Estimated by a model fitted to DFT

formula  space group  system  functional  remark  result
hafnium oxide (HfO₂)  Pca2₁  Si–Cr complex (Si_Hf–Crᵢ)  ML-HSE06 hybrid DFT  shallow levels aren't counted  acceptor ionization energy (0/1−) 4.82 eV
3C-SiC  -  diffusion of C-site Sr via C vacancies, q=+2  ML-estimated r2SCAN meta-GGA  -  migration barrier 5.31 eV